{"formula": "KLiZrS3", "sg": "P21/m, no. 11", "case": "S-on-Zr antisite (SZr)", "xc": "ML-HSE", "remark": "further charges may be stable", "acceptor level (0/−) above Ev [eV]": 1.63}
{"formula": "MgAl2O4", "sg": "Cmcm", "case": "Li on Mg's site", "xc": "ML-DD-RSH-CAM", "remark": "further charges may be stable", "acceptor level (0/−) above Ev [eV]": 2.19}
{"formula": "Fe2SnGeS4", "sg": "Pmn21, no. 31", "case": "Mn on the Sn site (MnSn)", "xc": "ML-r2SCAN with HSE06 band edges", "remark": "further charges may be stable", "acceptor level (0/−) above Ev [eV]": 1.33}
{"formula": "SrGeN2", "sg": "I-42d", "case": "Dy on Ge's site", "xc": "ML-HSE", "remark": "further charges may be stable; 4f levels left out", "acceptor level (0/−) above Ev [eV]": 0.73}
{"formula": "NaZnPO4", "sg": "P21/c", "case": "Te on O's site", "xc": "ML-HSE", "remark": "further charges may be stable", "acceptor level (0/−) above Ev [eV]": 5.30}
{"formula": "Ca2CuZn2P3", "sg": "P63/mmc, no. 194", "case": "H at an interstitial site (H_i)", "xc": "ML-HSE", "remark": "further charges may be stable", "acceptor level (0/−) above Ev [eV]": 0.06}
{"formula": "La3AuSnSe7", "sg": "P-1, no. 2", "case": "missing Au atom (VAu)", "xc": "ML-HSE", "remark": "further charges may be stable", "acceptor level (0/−) above Ev [eV]": 0.27}
{"formula": "Tb3ONSe2", "sg": "C2/m, no. 12", "case": "Si on the N site (SiN)", "xc": "ML-r2SCAN with HSE06 band edges", "remark": "further charges may be stable; 4f levels left out", "acceptor level (0/−) above Ev [eV]": 1.94}